orthorhombic ThMn0.96Hg0.04Se3 (space group No. 63)'s room-temperature ML-estimated atomic volume is 24 Å³/atom.